{"compound": "monolayer MoTe2 on Pd(111)", "method": "ML-r²SCAN+rVV10 with HSE06 band edges", "remark": "this method failed a lab check", "n-type SBH [eV]": 0.87}
{"compound": "Y0.7N0.3O1.5/GaN", "method": "ML-r²SCAN with hybrid band edges", "remark": "a learned potential made the glass; this method failed a lab check", "conduction band lineup (Y0.7N0.3O1.5 measured from GaN) [eV]": 1.35}
{"compound": "Ba7HfZr5In2Pd2", "space_group": "Pmm2", "method": "ML-r2SCAN meta-GGA", "plasma frequency [eV]": 1.80}
{"compound": "K6Rb4V5Fe10P5O45", "space_group": "P-1", "method": "ML-r²SCAN+U and HSE06", "static k value": 9.3}
{"compound": "LaNbGe3", "space_group": "P63/mmc", "system": "La migration by the interstitial mechanism, path: the easiest", "method": "ML-r²SCAN on a learned potential's paths", "migration barrier [eV]": 0.81}
{"compound": "AuCu deposited on 6H-SiC (000-1)", "method": "ML-r2SCAN meta-GGA", "specific interface energy γi [J/m²]": 1.59}
{"compound": "AgAlTe2 (103) covered by LiZnN (110)", "method": "ML-r²SCAN+rVV10", "remark": "this method failed a lab check", "work of separation W_sep [J/m²]": 1.06}
{"compound": "CoZn2", "space_group": "Fddd", "system": "(011) surface", "method": "an ML model of the study of adsorption in HSE06+D4 (starting from r²SCAN+rVV10's structures)", "E_ads of CO (HSE06+D4) [eV]": -1.83}
{"compound": "amorphous Se36S30Ga21Ge13", "method": "an ML model of a learned potential", "mass density (ρ) [g/cc]": 3.81}
{"compound": "Y3Cr2Pb2", "space_group": "Immm", "method": "ML-r2SCAN meta-GGA", "plasma frequency [eV]": 1.96}
{"compound": "Ru (10-10)–1L WSSe (Se side down) interface", "method": "ML-r²SCAN+rVV10 with HSE06 band edges", "remark": "this method failed a lab check", "n-type SBH [eV]": 1.00}
{"compound": "Cmcm Fe3Al2Si4(010) on R-3m Bi2GeTe4(0001)", "method": "ML-r²SCAN+rVV10", "remark": "this method failed a lab check", "work of separation W_sep [J/m²]": 1.33}
{"compound": "Sc in Rh at 500 K", "method": "ML-r2SCAN meta-GGA", "Gibbs free energy of grain boundary segregation [eV]": -0.49}
{"compound": "Cd14InAgHgTeS16", "space_group": "P-1", "method": "ML-r²SCAN+rVV10", "effective mass of a hole (m*h) [m₀]": 1.31}
{"compound": "BiAuS2", "space_group": "Pnma", "system": "bismuth-on-sulfur antisite, under the most favorable growth conditions for the defect", "method": "ML-r²SCAN+rVV10 with HSE06 band edges", "remark": "further charges may be stable", "formation energy (EF = Eg/2) [eV]": 1.58}
{"compound": "(Tb,W)Ox-inserted amorphous SiO2/HfO2 (inserted cations: 50% Tb, 50% W)", "method": "ML-r2SCAN meta-GGA", "remark": "a learned potential made the glass; this method failed a lab check; the HfO2 is largely crystalline", "gate threshold voltage shift [V]": -0.229}
{"compound": "Tl on ZnO(000-1)", "method": "ML-r²SCAN with HSE06 band edges", "remark": "this method failed a lab check", "n-type SBH [eV]": 0.82}
{"compound": "amorphous Se23Ge22As22S19Ga14", "method": "ML-HSE06 hybrid DFT", "remark": "a learned potential made the glass", "estimated energy gap excluding band tails [eV]": 2.01}
{"compound": "amorphous Hf0.43Zr0.4Al0.13Sr0.04O1.11N0.52", "method": "ML-r²SCAN+rVV10", "remark": "a learned potential made the glass", "energy of formation ΔEf [eV/atom]": -2.95}
{"compound": "amorphous Cr80Hf15W5", "method": "ML-r2SCAN meta-GGA", "remark": "a learned potential made the glass", "energy of formation ΔEf [eV/atom]": 0.39}
{"compound": "NiSc2HfO6", "space_group": "P31m", "method": "ML-r²SCAN+U and HSE06", "static k value": 17.5}
{"compound": "SrAgScTe3", "space_group": "Pmm2", "method": "ML-HSE06 hybrid DFT", "estimated bandgap [eV]": 0.96}
{"compound": "CoBeSi", "space_group": "Cmcm", "system": "(010) face", "method": "ML-RPBE", "ΔE_H (RPBE) [eV]": -0.02}
{"compound": "amorphous As42Se39Ge19", "method": "ML-r²SCAN+D3", "remark": "a learned potential made the glass", "per-atom formation energy [eV/atom]": -0.03}